Surrogate-model predictions

| compound | symmetry | system | method | result |
|---|---|---|---|---|
| wurtzite GaN | P63mc | P_N-Y_Ga pair | ML-HSE06 | binding energy of the +5 complex 0.24 eV |
| bulk 2H-WSe2 | - | one La atom in place of a host W atom immediately neighbouring a single Be atom replacing W | surrogate HSE06 | binding energy (positive if they attract) (Fermi level at mid-gap) 1.17 eV |